Estimates for ideal, clean interfaces

Formula & Functional & Remark & Ideal work of separation [J m⁻²] \\
\hline
trigonal HfTe₂ (0001)/fcc Au (110) junction & ML-r2SCAN+rVV10 & - & 0.88 \\
orthorhombic K₂PtS₂ (011)/rhombohedral KYS₂ (0001) junction & ML-r2SCAN+rVV10 & - & 0.51 \\
I4/m Zr5Te4(110) on P-4m2 AlGaAs2(100) [zincblende (110)] & ML-r2SCAN+rVV10 & this method failed a lab check: work of separation & 0.67 \\
bcc W (100)/fluorite-type PrH₂ (110) junction & ML-r2SCAN+rVV10 & - & 2.8 \\
zinc-blende BeTe (100)/tetragonal BaTe₂ (101) junction & ML-r2SCAN+rVV10 & - & 0.84 \\
bcc Ta (111)/hexagonal PtSb (10-10) junction & ML-r2SCAN+rVV10 & - & 3.64 \\
cubic TiC (100)/tetragonal Ga₂Te₅ (121) junction & ML-r2SCAN+rVV10 & this method failed a lab check: work of separation & 0.66 \\
cubic CoSi (110)/orthorhombic BaAg₂ (112) junction & ML-r2SCAN+rVV10 & - & 2.01 \\
cubic Ir (100)/WC-type MoP (0001) junction & ML-r2SCAN+rVV10 & - & 6.63 \\
tetragonal Ag₂BaGeS₄ (100)/wurtz-stannite AgCd₂GaS₄ (010) junction & ML-r2SCAN+rVV10 & - & 0.58 \\
TaN (10-11) (P-6m2)/β-Mo₂N (001) junction & ML-r2SCAN+rVV10 & - & 4.02 \\
Fm-3m ThGe(100) on Pm-3m NbRh3(100) & ML-r2SCAN+rVV10 & - & 3.71 \\
rhombohedral PdCoO₂ (01-15)/orthorhombic NiSi (001) junction & ML-r2SCAN+rVV10 & - & 3.43 \\
hexagonal MgB₂ (10-11)/cubic Cu₃TaS₄ (110) junction & ML-r2SCAN+rVV10 & this method failed a lab check: work of separation & 1.18 \\
Os(0001) on CaMoO4(001) (scheelite structure) & ML-r2SCAN+rVV10 & this method failed a lab check: a work of adhesion's change between two substrates & 0.95 \\
hcp Os (0001)/orthorhombic GeSe (100) junction & ML-r2SCAN+rVV10 & this method failed a lab check: work of separation & 2.03 \\
P-3m1 Ti2O(0001) on I41md TaP(101) & ML-r2SCAN+rVV10 & - & 4.64 \\
rhombohedral LaCuO₂ (01-12)/xenotime TbPO₄ (110) junction & ML-r2SCAN+rVV10 & - & 0.88 \\
hexagonal Mg (0001)/tetragonal TiGa₃ (001) junction & ML-r2SCAN+rVV10 & - & 2.07 \\
cubic TiNiSn (110)/sulvanite-type Cu₃TaTe₄ (110) junction & ML-r2SCAN+rVV10 & - & 1.31 \\
α-V₂C (110)/C15 ScNi₂ (100) junction & ML-r2SCAN+rVV10 & - & 4.36 \\
P63/mmc Mg(0001) on P4/mmm FePd(101) & ML-r2SCAN+rVV10 & - & 2.8 \\
Pm-3m ThTe(110) on P-3m1 Mg3Nb6O11(11-20) & ML-r2SCAN+rVV10 & this method failed a lab check: work of separation & 2.04 \\
cubic Rb₂Te (111)/palmierite-type Ba₃V₂O₈ (0001) junction & ML-r2SCAN+rVV10 & - & 0.71 \\